Surrogate-model predictions

3C-carborundum [F-43m], S<sub>C</sub>-S<sub>C</sub> complex; ML-predicted HSE06 (remark: shallow levels aren't counted); (3+/2+) CTL above the VBM 1.8 eV
wurtzite gallium mononitride [P6<sub>3</sub>mc], Cu<sub>i</sub>-Li<sub>Ga</sub> complex; estimated HSE06; binding energy E<sub>b</sub> for (Li<sub>Ga</sub>–Cu<sub>i</sub>)′ from Li<sub>Ga</sub>′′ + Cu<sub>i</sub><sup>•</sup> (energy cost of separating the pair) 2.32 eV
monoclinic hafnium(IV) oxide [P2<sub>1</sub>/c], Sn<sub>Hf</sub>-P<sub>Hf</sub> complex; ML-predicted HSE06 (remark: shallow levels aren't counted); (+/-) CTL above the VBM 4.03 eV
zinc-blende GaAs [F-43m], Sc on Ga's site next to interstitial N; surrogate HSE06; binding energy E<sub>b</sub> for neutral defects (energy cost of separating the pair) 0.39 eV
rhombohedral lanthanum aluminium oxide, Si<sub>O</sub>-Ga<sub>La</sub> complex; ML-estimated HSE06; binding energy E<sub>b</sub> for E<sub>F</sub> at the CBM (energy cost of separating the pair) 0.69 eV
C (carbon) [Fd-3m], Be<sub>C</sub>-Be<sub>C</sub> complex; ML-estimated HSE06; binding energy E<sub>b</sub> for (Be<sub>C</sub>–Be<sub>C</sub>)<sup>×</sup> from Be<sub>C</sub><sup>×</sup> + Be<sub>C</sub><sup>×</sup> (energy cost of separating the pair) 4.23 eV
2H-aluminium nitride, Cl<sub>N</sub>-B<sub>Al</sub> complex; ML-predicted HSE06 (remark: shallow levels aren't counted); (0/-) CTL above the VBM 5.58 eV
wurtzite zinc monoxide [P6<sub>3</sub>mc], Fe interstitial migration, charge state 0; surrogate r2SCAN; migration barrier 0.72 eV
BN [F-43m], In on B's site next to Sn on B's site; estimated HSE06 (remark: shallow levels aren't counted); (2+/+) CTL above the VBM 0.02 eV
monoclinic zirconium(IV) oxide [P2<sub>1</sub>/c], Sn interstitial migration, charge state +2; ML-predicted r2SCAN; migration barrier 2.47 eV
zinc blende ZnSe, H<sub>i</sub>-Cu<sub>i</sub> complex; ML-predicted HSE06; binding energy E<sub>b</sub> for (Cu<sub>i</sub>–H<sub>i</sub>)<sup>••</sup> from Cu<sub>i</sub><sup>•</sup> + H<sub>i</sub><sup>•</sup> (energy cost of separating the pair) -0.2 eV
2H-tungsten(IV) sulfide [P6<sub>3</sub>/mmc], Ti<sub>W</sub>-O<sub>S</sub> complex; ML-predicted HSE06; binding energy E<sub>b</sub> for neutral defects (energy cost of separating the pair) 0.41 eV